Machine-learning estimates, not calculations

Crystal  Symmetry  Case  Method  Remark  Result
3C-SiC  -  complex of one C atom in place of a host Si atom and the Pt_C substitutional defect at nearest-neighbour separation  ML-estimated HSE06  -  neutral binding energy 2.37 eV
CaF2  Fm-3m  Pd interstitial carrying total charge +1, fluorite-type  surrogate r2SCAN  -  migration energy 1.68 eV
zinc-blende ZnSe  -  V_Se-Cr_i complex  surrogate HSE06  -  binding energy with pair and constituents neutral 1.14 eV
β-Ga2O3  -  interstitial Li beside Se in place of one O atom  ML-estimated HSE06  -  defect-pair binding energy for Se_O(+2) + Li_i(+1) → Se_O–Li_i(+3) -0.45 eV
wurtzite GaN  -  interstitial N paired with a single Be atom replacing Ga at nearest-neighbour distance  surrogate HSE06  -  binding energy (attraction positive) for Be_Ga(0) + N_i(+1) → Be_Ga–N_i(+1) 2.21 eV
o-HfO2  Pca21  first-neighbour pair formed by W at a site normally held by Hf and Sc on the Hf sublattice  ML-estimated HSE06  -  binding energy for all-neutral constituents 3 eV
α-quartz GeO2  -  Mg at a Ge site paired with a Mn atom at an interstitial site  ML-estimated HSE06  -  binding energy (positive if they attract) (Mg_Ge(-2) + Mn_i(+1) → Mg_Ge–Mn_i(-1)) 2.64 eV
wurtzite BeO  P63mc  one Ni atom in place of a host Be atom and Si substituting for Be side by side  ML-predicted HSE06  shallow levels aren't counted  transition level for -2/-4 relative to the VBM 9 eV
TiC  Fm-3m  Zn_C–V_C complex, rock-salt  ML-predicted r2SCAN  -  rate-limiting migration barrier 4.77 eV
monoclinic ZrO2  P21/c  gallium at a zirconium site next to substitutional tin on the zirconium sublattice  estimated HSE06  -  binding energy for E_F pinned at the conduction band's bottom 0.04 eV
zinc-blende GaP  -  Ge atom occupying a Ga site paired with Ta substituting for Ga  ML-HSE06  -  E_B (neutral) 0.41 eV
corundum (Al2O3)  -  1NN complex of the Li-on-Al substitution with one Hf atom in place of a host Al atom  ML-HSE06  -  pair binding energy at total charge -1 1.34 eV
β-Si3N4  -  Be_Si-Na_i complex  ML-HSE06  -  reaction energy gain for Be_Si(-1) + Na_i(+1) → Be_Si–Na_i(0) 1.26 eV
diamond-cubic Ge  Fd-3m  Ga replacing a Ge atom beside F replacing a Ge atom  surrogate HSE06  -  fixed-charge binding energy (q = +2) 1.47 eV
YOF  -  mobile interstitial Cr in charge state +1, rhombohedral  ML-HSE06  -  long-range migration barrier 1.97 eV
wurtzite AlN  -  vacancy of N next to interstitial Cr  ML-estimated HSE06  shallow levels aren't counted  transition level below conduction band (+2/+1) 3.22 eV
zinc blende InP  F-43m, no. 216  vanadium interstitial migration, +1 charge state  ML-estimated HSE06 hybrid DFT  -  migration barrier 1.04 eV
ZB GaAs  -  C_Ga-Hf_Ga pair  ML-HSE06  shallow levels aren't counted  (+2/0) level measured from the valence band maximum 0.88 eV
HfZrO4  Pc  nearest-neighbor pair of Y substituting for Zr and Sc at a Hf site, an ordered alloy  ML-predicted HSE06  -  charge-neutral pair binding energy 0.87 eV
zinc-blende GaSb  -  Cl on Sb's site next to Te on Sb's site  ML-estimated HSE06  shallow levels aren't counted  E(+1/-1) − E_VBM 0.73 eV
diamond  -  Al on C's site next to In on C's site  ML-HSE06  shallow levels aren't counted  E(0/-1) − E_VBM 3.82 eV
zinc-blende SiGe  -  single Ni atom replacing Si as a nearest neighbour of a single H interstitial, an ordered alloy  ML-predicted HSE06  shallow levels aren't counted  position of the +1/0 level above the VBM 0.1 eV
ceria (CeO2)  Fm-3m  W_Ce-Cl_i complex  ML-estimated HSE06  -  energy lowering upon pairing, W_Ce(+1) + Cl_i(-1) → W_Ce–Cl_i(0) 1.13 eV
bixbyite In2O3  -  nearest-neighbour pair of an interstitial Cu atom and Na on the In sublattice  ML-predicted HSE06  -  binding energy (positive if they attract) (Na_In(-2) + Cu_i(+2) → Na_In–Cu_i(0)) 2.52 eV